Approximate values from a learned model for real and hypothetical materials (not calculations).

When ML BiOBr supported on Ta2Se is calculated with ML-r2SCAN+rVV10 with HSE06 band edges (remark: this method failed a lab check), the electron barrier is -0.41 eV.